| compound | symmetry | system | theory | result |
|---|---|---|---|---|
| (0001) Nb₂AuN surface | R-3m, #166 | - | ML-RPBE | ΔE_ads(CO) at the RPBE level -0.41 eV |
| CuRhNAs | Cmmm | (001) surface | an ML model of the study of adsorption in HSE06 (starting from r2SCAN's structures) | H adsorption energy (HSE06) -0.55 eV |